Rough figures, taken from calculations and perturbed at random.

Checked the approximate HSE06 with spin–orbit coupling shift of the electron barrier for the antimony impurity occupying silicon site 3 in plane 4, surrounded by 4 Si, at an amorphous Ni₀.₅₀Si₀.₅₀ contact on silicon (sample 4) and got -1.1 eV.
Modelling Se for Si in plane 1 (site 6, with 3 Ti and 3 Si as neighbours) at a contact of amorphous Ti0.50(Si,Ge)0.50 on Si0.5Ge0.5, wide sample 2 with approximate r2SCAN (VASP, relaxed), one finds that the shift of the electron barrier is about -0.05 eV.
Density functional theory with approximate r2SCAN (VASP, relaxed) puts the shift of the electron barrier for substitutional Se on Ge site 2 (3 Ti and 2 Ge neighbors) in the film of the amorphous Ti₀.₅₀Ge₀.₅₀/Ge contact (sample 1) at -0.16 eV.
Our approximate r2SCAN (VASP, relaxed, spin orbit: False) estimate of the shift of the electron barrier for substitutional Sn on Si site 7 (7 Ti and 2 Si neighbors) in the film of the amorphous Ti₀.₆₂Si₀.₃₈/Si contact (sample 4) is about -0.09 eV.
We consider B for Si in plane 1 (site 1, with 1 Ti, 1 Ge and 3 Si as neighbours) at a contact of amorphous Ti0.50(Si,Ge)0.50 on Si0.5Ge0.5, wide sample 9, for which the approximate HSE06 with spin–orbit coupling shift of the electron barrier is 0.02 eV.
Checked the approximate HSE06 with spin–orbit coupling shift of the electron barrier for the a-Ti₀.₅₀Si₀.₅₀/Si contact with Si-site P in the film (wide sample #7, site #23, neighbors 7 × Ti, 2 × Si) and got -0.1 eV.
Going by approximate r2SCAN (Ansatz, unrelaxed), the shift of the electron barrier for the B dopant occupying Si site 2 in plane 1 of an amorphous Zr₀.₅₀Si₀.₅₀ contact to Si (4 Zr and 3 Si nearest neighbors, sample 4) should be about 0.03 eV.
The short answer is that the approximate HSE06 with spin–orbit coupling shift of the electron barrier for sample 2 of the a-Ti₀.₃₃(Si,Ge)0.67/Si₀.₅Ge₀.₅ contact stack with B in place of Si in the amorphous layer (site 2, coordination shell of 2 Ti, 1 Ge and 2 Si) is about -0.11 eV.
Question: For Sb for Si in plane 2 (site 3, with 2 Ti and 4 Si as neighbours) at a contact of amorphous Ti0.50Si0.50 on Si, sample 14, what is the shift of the electron barrier in approximate HSE06 with spin–orbit coupling? Answer: 0.0 eV.
What does approximate r2SCAN (VASP, relaxed, spin orbit: False) give for the shift of the electron barrier of the In dopant occupying Si site 1 in plane 1 of an amorphous Hf₀.₅₀Si₀.₅₀ contact to Si (1 Hf and 4 Si nearest neighbors, sample 4)? about 0.2 eV.
Note that the approximate r2SCAN (VASP, relaxed, force limit: 0.01) shift of the electron barrier for Se substituting for Si in the amorphous Ti₀.₅₀(Si,Ge)0.50 contact film on Si₀.₅Ge₀.₅ (site 19 with 7 Ti, 1 Ge and 1 Si neighbors, wide sample 2) is -0.05 eV.
Note that the approximate r2SCAN (VASP, relaxed, k points: 4) shift of the electron barrier for substitutional As on Si site 8 (7 Ti and 1 Si neighbors) in the film of the amorphous Ti₀.₅₀Si₀.₅₀/Si contact (sample 1) is 0.1 eV.
